Surrogate-model predictions

surrogate r2SCAN+rVV10 run on P63/mmc AuSn(0001) on Fddd TiSi2(010) finished: ideal work of separation = 2.34 J/m2
surrogate r2SCAN+rVV10 run on ZrRh3(111) grown on Co2FeAl(110) finished: ideal work of separation = 4.31 J/m2
surrogate r2SCAN+rVV10 run on I4/mcm Ta2Ni(211) on R-3m RbHoSe2(10-14) (remark: this method failed a lab check: work of separation) finished: ideal work of separation = 1.57 J/m2
surrogate r2SCAN+rVV10 run on In2Ge2O7(110) grown on KPrO2(0001) finished: ideal work of separation = 0.92 J/m2
surrogate r2SCAN+rVV10 run on P6/mmm LaZn5(11-21) on Fm-3m ThGe(100) finished: ideal work of separation = 1.85 J/m2
surrogate r2SCAN+rVV10 run on P6/mmm ThNi2(10-10) on I4/mmm La2O2Te(102) (remark: this method failed a lab check: work of separation) finished: ideal work of separation = 1.23 J/m2
surrogate r2SCAN+rVV10 run on Sc5Si3(10-10) grown on Hf5Ge3(10-11) finished: ideal work of separation = 3 J/m2
surrogate r2SCAN+rVV10 run on CaTiO3(010) grown on KMgF3(100) finished: ideal work of separation = 1.85 J/m2
surrogate r2SCAN+rVV10 run on YB6(111) grown on BaNb7O9(001) finished: ideal work of separation = 0.94 J/m2
surrogate r2SCAN+rVV10 run on HfB12(100) grown on TiSi(110) finished: ideal work of separation = 3.26 J/m2
surrogate r2SCAN+rVV10 run on P-6m2 WN(0001) on P21/c SrBiO3(10-1) (remark: this method failed a lab check: work of separation) finished: ideal work of separation = 3.95 J/m2
surrogate r2SCAN+rVV10 run on Ti5Se4(110) grown on Mo3Si(100) finished: ideal work of separation = 1.95 J/m2